Task: estimate the ML-r2SCAN+SOC result for Mg2GaSbTe2 (P3m1).
Answer: valence spin splitting 0.0 meV

Q: What does ML-DFT (r2SCAN) give for TaZnRhPt (Pmmm)?
A: The estimated band gap with spin-orbit coupling is 0.0 eV.

Task: estimate the ML-DFT (r2SCAN) result for Al4AgSr2Si3 (P-4m2).
Answer: unscreened plasma energy of free electrons 4.3 eV

Task: estimate the ML-DFT (r2SCAN) result for GaScBa (P4/nmm).
Answer: resistivity times mean free path along worst axis 405 ×10⁻¹⁶ Ω m²

Q: What does ML-DFT (r2SCAN) give for La2MgRuO6 (P21/c)?
A: The Debye temperature of the mean phonon frequency is 610 K.

Q: What does ML-r2SCAN+SOC give for Ag2CuF4 (Cmmm)?
A: The r2SCAN gap with the coupling is 1.0 eV.

Q: What does ML-DFT (r2SCAN) give for KCo2AgAs2 (P-4m2)?
A: The interband ε2 (0.75 eV) is 20.

Task: estimate the ML-DFT (r2SCAN) result for Al2Mg2Nd3PSe7S (P63) (temperature: 300 K).
Answer: heat capacity weighted anharmonic linewidth percent of frequency 2.4